Properties predicted by machine learning.

crystal; symmetry; case; theory; swap energy ΔE_swap for two nearby atoms [eV]
AuGe16F31; P1; Ge–F antisite pair, charge: 0; ML-r²SCAN; 2.5
PdAu2Br8; P21/c; Au and Pd on each other's sites, charge: 0; ML-r²SCAN; 0.9
NiAl3SiN5; P2221; Si–Ni antisite pair, charge: 0; ML-r²SCAN; 2.0
Sr4S3; R-3m; Sr–S antisite pair, charge: 0; ML-r2SCAN+rVV10; 6.9
W3Mo; P4/mmm; Mo–W antisite pair, charge: 0; ML-r²SCAN; 0.0
Mg5Hf3; P4/mmm; Hf–Mg antisite pair, charge: 0; ML-r²SCAN; 0.5
Ca2YAgS4; P2/m; Ag–S antisite pair, charge: 0; ML-r2SCAN+rVV10; 4.2
NbMn; Pm-3m; Mn–Nb antisite pair, charge: 0; ML-r²SCAN; 1.8
LiMg2AlTe4; I-42m; Li–Mg antisite pair, charge: 0; ML-r2SCAN+rVV10; 0.4
Ti2Mo4Ga3C3; C2/c; Mo and C on each other's sites, charge: 0; ML-r²SCAN; 4.6
ScAl2N3; P63mc; Al and Sc on each other's sites, charge: 0; ML-r²SCAN; -0.5
Mg4V3P3Ru2O20; P21; Mg–Ru antisite pair, charge: 0; ML-r²SCAN; 0.7
CrMn6Ge6; P6/mmm; Ge–Mn antisite pair, charge: 0; ML-r²SCAN; 2.1
Ta8CdHg7Se2S14; C2/m; Hg–S antisite pair, charge: 0; ML-r2SCAN+rVV10; 2.9
MnIrSn; P-62c; Ir–Sn antisite pair, charge: 0; ML-r²SCAN; 2.0
ZnCa4O5; C2/m; Zn and Ca on each other's sites, charge: 0; ML-r²SCAN; 0.5